crystal & space group & functional & ionization energy [eV] \\
\hline
La$_{2}$ZrS$_{5}$(010) & Pnma & ML-r²SCAN+rVV10 & 5.96 \\
Ni$_{6}$Ga$_{2}$O$_{9}$(2-1-16) & R-3 & ML-r²SCAN & 5.09 \\
Co$_{4}$VO$_{5}$(0001) & P6$_{3}$/mmc & ML-r²SCAN+U & 4.80 \\
FePtO$_{3}$(110) & Cmc2$_{1}$ & ML-r²SCAN+U & 5.64 \\